compound	space group	method	Young's modulus E [GPa]
Cs2Gd2S3Te	P3m1	ML-r²SCAN+rVV10	60